Rough figures, taken from calculations and perturbed at random

Q: What does approximate r2SCAN give for interstitial W, q = +6 in HfZrO4 (ordered ferroelectric) (remark: r2SCAN's barrier changed by -1.08 eV from the smaller supercell to the larger, so it may not be converged in the cell's size; In r2SCAN a form with the displaced host atom further from the guest, or the host further rearranged, lies up to 0.8 eV below the lowest compact form; The r2SCAN search in 96 sites also met a path whose top is at only about 2.0 eV)?
A: The rate-limiting migration barrier (along [0 0 1]) is 2.75 eV.

Q: What does approximate r2SCAN give for W hopping via vacancies in Ni (Fm-3m) (fcc, on Ni's site, paired with a vacancy of Ni)?
A: The migration enthalpy (in all three dimensions) is 1.51 eV.

Q: What does approximate r2SCAN give for migration of interstitial C in CdTe (F-43m) (zinc-blende, charge 0, unpaired electrons: 2) (remark: If the spin changes on the way, to 0 unpaired electrons, the barrier in r2SCAN could be as low as 0.78 eV; If the spin changes on the way, to 0 unpaired electrons, the barrier in HSE06 could be as low as 0.80 eV)?
A: The diffusion barrier (in all three dimensions) is 1.12 eV.

Q: What does approximate r2SCAN give for Li in interstitial configuration in charge state +1 in Ga2O3 (β-phase)?
A: The long-range migration barrier (along [0 1 0]) is 0.17 eV.

Q: What does approximate r2SCAN give for interstitial Na diffusion in InGaZnO4 (P2/m) (ordered crystalline, charge +1)?
A: The migration barrier (along [0 1 0]) is 0.73 eV.

Q: What does approximate r2SCAN give for In migration by the interstitial mechanism in ZnTe (F-43m) (zinc-blende, charge +1) (remark: The lowest form's or the saddle's largest moves, in the smaller cell and then in HSE06, add up to over 0.8 Å, so HSE06's value is less sure)?
A: The activation energy for migration (in all three dimensions) is 0.6 eV.

Q: What does approximate r2SCAN give for Te_As + V_As complex [+2] in AlAs (zinc-blende) (remark: The guest and the vacancy have formal charges of one sign, so they may repel, and be kept together only by the definition)?
A: The migration barrier (in all three dimensions) is 2.61 eV.

Q: What does approximate r2SCAN give for Ga interstitial in charge state +3 in InP (zinc-blende)?
A: The long-range migration barrier (in all three dimensions) is 1.37 eV.

Task: estimate the approximate HSE06 result for interstitially diffusing Mg, q = +2 in diamond.
Answer: migration barrier (in all three dimensions) 2.64 eV

Task: estimate the approximate r2SCAN result for vacancy-mediated Be diffusion in ZnO (P63mc) (wurtzite, on Zn's site, paired with a vacancy of Zn, charge -2).
Answer: migration enthalpy (in all three dimensions) 2.08 eV

Task: estimate the approximate HSE06 result for the Sc_Ca-V_Ca pair with charge -1 in fluorite CaF2.
Answer: diffusion barrier (in all three dimensions) 2.15 eV

Q: What does approximate r2SCAN give for migration of interstitial Ti in Sc2O3 (Ia-3) (bixbyite, charge +2, unpaired electrons: 2)?
A: The migration barrier (in all three dimensions) is 2.06 eV.